At the ML-r²SCAN level, Ba2MgAl6Si4 (space group R-3m) shows a universal anisotropy index (5G_V/G_R + K_V/K_R − 6) of 0.59.

According to ML-r²SCAN+U, Sr2La2Co4O11 (space group P2/m) has a universal anisotropy index (5G_V/G_R + K_V/K_R − 6) of 0.146.

According to ML-r²SCAN, Sn3CuRh2Sr2 (space group #38) has a universal anisotropy index (5G_V/G_R + K_V/K_R − 6) of 0.29.

According to ML-r²SCAN, ZnCu2SiSeS3 (space group #8) has a universal anisotropy index (5G_V/G_R + K_V/K_R − 6) of 0.77.

According to ML-r²SCAN, Ga3BN4 (space group #8) has a universal anisotropy index (5G_V/G_R + K_V/K_R − 6) of 0.185.

According to ML-r²SCAN, AlMgAsSe (space group #62) has a universal anisotropy index (5G_V/G_R + K_V/K_R − 6) of 0.53.

At the ML-r²SCAN level, Ca3DyY2Lu4Ga8Ag6 (space group Amm2) shows a universal anisotropy index (5G_V/G_R + K_V/K_R − 6) of 0.37.

At the ML-r²SCAN level, Hf2Zr3Sc5As10S10 (space group Imm2) shows a universal anisotropy index (5G_V/G_R + K_V/K_R − 6) of 0.30.

According to ML-r²SCAN, AlPd2Ca2 (space group #15) has a universal anisotropy index (5G_V/G_R + K_V/K_R − 6) of 0.277.

At the ML-r²SCAN level, ZnY2Zr3 (space group P4/mmm) shows a universal anisotropy index (5G_V/G_R + K_V/K_R − 6) of 0.84.

According to ML-r²SCAN+U, HoZr2LiF11 (space group #12) has a universal anisotropy index (5G_V/G_R + K_V/K_R − 6) of 1.18.

According to ML-r²SCAN, Mg6GaAl (space group P4/mmm) has a universal anisotropy index (5G_V/G_R + K_V/K_R − 6) of 0.115.

At the ML-r²SCAN+rVV10 level, Cs2ZrI6 (space group Ama2) shows a universal anisotropy index (5G_V/G_R + K_V/K_R − 6) of 0.62.

According to ML-r²SCAN, Nb3B3S4O2 (space group #115) has a universal anisotropy index (5G_V/G_R + K_V/K_R − 6) of 5.2.

At the ML-r²SCAN+U level, CoAg2I3O12 (space group #2) shows a universal anisotropy index (5G_V/G_R + K_V/K_R − 6) of 1.24.

According to ML-r²SCAN, Ba4GeSb7 (space group #6) has a universal anisotropy index (5G_V/G_R + K_V/K_R − 6) of 0.71.

According to ML-r²SCAN, AlNi3Ba2 (space group #65) has a universal anisotropy index (5G_V/G_R + K_V/K_R − 6) of 3.0.

At the ML-r²SCAN level, Mg2LuSbO6 (space group #146) shows a universal anisotropy index (5G_V/G_R + K_V/K_R − 6) of 0.100.

According to ML-r²SCAN, Pt3Ba2Si (space group #166) has a universal anisotropy index (5G_V/G_R + K_V/K_R − 6) of 2.06.

At the ML-r²SCAN+rVV10 level, AgYCa2S4 (space group #12) shows a universal anisotropy index (5G_V/G_R + K_V/K_R − 6) of 0.35.

According to ML-r²SCAN, Y3Pd2Pt3Sn (space group P-62m) has a universal anisotropy index (5G_V/G_R + K_V/K_R − 6) of 0.30.

At the ML-r²SCAN level, Fe12V18Mn3Ti4Ge2 (space group #121) shows a universal anisotropy index (5G_V/G_R + K_V/K_R − 6) of 0.125.

According to ML-r²SCAN, In3Y (space group #194) has a universal anisotropy index (5G_V/G_R + K_V/K_R − 6) of 0.224.

At the ML-r²SCAN+rVV10 level, C10H7N3O5Zn (space group #9) shows a universal anisotropy index (5G_V/G_R + K_V/K_R − 6) of 3.2.